Estimates for ideal, clean interfaces

Task: estimate the estimated r²SCAN+rVV10 result for I4/mmm NbGa3(101) on P4/mmm CoPt(101).
Answer: work of separation 3.59 J/m^2

Task: estimate the estimated r²SCAN+rVV10 result for the PtS(110) [P42/mmc]/Cu2ZnSiS4(010) [Pmn21] interface.
Answer: work of separation 0.7 J/m^2

Task: estimate the estimated r²SCAN+rVV10 result for Cmcm TaB(111) on R-3 BaSnF6(10-10) (remark: this method failed a lab check: work of separation).
Answer: work of separation 1.48 J/m^2

Task: estimate the estimated r²SCAN+rVV10 result for the Nb2GaC(0001) [P63/mmc]/In(101) [I4/mmm] interface.
Answer: work of separation 3.22 J/m^2

Task: estimate the estimated r²SCAN+rVV10 result for Ca(111)/MoSi-terminated Mo3Si(001) (A15 type) (remark: this method has passed no lab check, and failed one on pairs that react).
Answer: work of separation 2.37 J/m^2

Q: What does estimated r²SCAN+rVV10 give for the Lu(0001) [P63/mmc]/HfGeO4(112) [I41/a] interface (remark: this method failed a lab check: work of separation)?
A: The work of separation is 3.65 J/m^2.

Task: estimate the estimated r²SCAN+rVV10 result for Pm-3m TbMg(111) on Pm-3m YMg(100).
Answer: work of separation 1.92 J/m^2

Task: estimate the estimated r²SCAN+rVV10 result for Cc Ga2Se3(010) on P-4m2 HgCdTe2(100) [zincblende (110)].
Answer: work of separation 0.38 J/m^2

Q: What does estimated r²SCAN+rVV10 give for the Y3Ge5(011) [Fdd2]/AuZn(100) [Pm-3m] interface?
A: The work of separation is 1.95 J/m^2.

Q: What does estimated r²SCAN+rVV10 give for the Sc2C(01-11) [P-3m1]/Hf2Ge(112) [I4/mcm] interface?
A: The work of separation is 2.4 J/m^2.

Q: What does estimated r²SCAN+rVV10 give for the CuS2(100) [Pa-3]/TbTe(100) [Fm-3m] interface?
A: The work of separation is 1.45 J/m^2.

Q: What does estimated r²SCAN+rVV10 give for Pm-3m CoAl(111) on P-6m2 NbN(10-10)?
A: The work of separation is 3.3 J/m^2.

Q: What does estimated r²SCAN+rVV10 give for the Pt3Ge2(100) [Pnma]/ZrSe2(0001) [P-3m1] interface (remark: this method failed a lab check: work of separation)?
A: The work of separation is 1.09 J/m^2.

Task: estimate the estimated r²SCAN+rVV10 result for the In(001) [I4/mmm]/AlInN2(010) [Pmc21] [wurtzite (10-10)] interface (remark: this method failed a lab check: work of separation).
Answer: work of separation 1.62 J/m^2

Q: What does estimated r²SCAN+rVV10 give for the MoO2(100) [P21/c]/Ir(111) [Fm-3m] interface?
A: The work of separation is 2.29 J/m^2.

Q: What does estimated r²SCAN+rVV10 give for the WTe2(001) [Pmn21]/AgScO2(11-20) [R-3m] interface (remark: this method failed a lab check: work of separation)?
A: The work of separation is 0.43 J/m^2.

Task: estimate the estimated r²SCAN+rVV10 result for the PdCu3(110) [Pm-3m]/YB12(110) [Fm-3m] interface.
Answer: work of separation 3.5 J/m^2

Q: What does estimated r²SCAN+rVV10 give for Sn(100)/Sn-terminated SrSnO3(010) (orthorhombic perovskite type) (remark: this method failed a lab check: a work of adhesion's change between two substrates)?
A: The work of separation is 1.09 J/m^2.

Task: estimate the estimated r²SCAN+rVV10 result for the ScGe2(021) [Cmcm]/AlP(110) [F-43m] interface (remark: this method failed a lab check: work of separation).
Answer: work of separation 1.41 J/m^2

Q: What does estimated r²SCAN+rVV10 give for the Ni2Si(100) [Pnma]/MgAu(110) [Pm-3m] interface?
A: The work of separation is 2.62 J/m^2.

Task: estimate the estimated r²SCAN+rVV10 result for Cmc21 MoP2(010) on R-3 ZnSnF6(01-12) (remark: this method failed a lab check: work of separation).
Answer: work of separation 0.52 J/m^2

Task: estimate the estimated r²SCAN+rVV10 result for the Co2FeSi(110) [Fm-3m]/MoS2(0001) [R3m] interface (remark: this method failed a lab check: work of separation).
Answer: work of separation 1.01 J/m^2

Q: What does estimated r²SCAN+rVV10 give for the Cr2O3(01-12) [R-3c]/Sr2Sn(100) [Pnma] interface?
A: The work of separation is 1.82 J/m^2.

Task: estimate the estimated r²SCAN+rVV10 result for R-3m PtCoO2(0001) on Im-3m Nb(110).
Answer: work of separation 6.79 J/m^2